Estimates, from a fitted model

ML-estimated band-gap energy [electron volts]:
SnSO | 2.41
CuIr2MoO7 | 0.89
OsS6Sr2 | 1.15
Al0.05Ga0.95As | 1.48
Na0.5Cs1.5KSb | 0.93
Ba2Bi2Te5 | 0.50
Ag5NaTe3 | 0.58
Bi2Te0.62S2.38 | 0.41
Gd2GeI1.92Cd0.08 | 0.45
Y2Cd2SiO7 | 4.37
CuFOSr | 2.87
Cs0.03Rb0.97H | 4.76
Ag3ClO13S3Sr3 | 4.45
Rb2S6Sn2Zn | 2.74
La2O9TiYb2Zn | 3.41
Ta0.46Hf0.5N0.5O1.54 | 2.25